Crystal	Symmetry	Functional	Remark	Result
a-Te$_{0.73}$Ge$_{0.2}$In$_{0.07}$	-	ML-r2SCAN+rVV10	a learned potential made the glass	density (d) 5.5 g cm⁻³
LiVO$_2$(IO$_3$)$_2$	P2$_1$/c, no. 14	ML-r2SCAN meta-GGA	-	effective mass (holes) 6 m_e